Crystal  Space group  System  Theory  Remark  (1+/0) CTL above the VBM [eV]
Bi2S6O21  P-1  O vacancy  ML-r2SCAN with HSE06 band edges  further charges may be stable  1.45